Compound, Theory, Remark, Conduction band discontinuity ΔE_c (positive if higher in the second layer) [eV]
Ge/Si0.59375Ge0.40625 on Si0.6875Ge0.3125(001), ML-HSE06 + spin-orbit coupling, this method failed a lab check, -0.26
MgSe/Hg0.3125Cd0.6875S0.5625Se0.4375 grown on In0.875Al0.125As(001), ML-HSE06 + spin-orbit coupling, this method failed a lab check, -1.58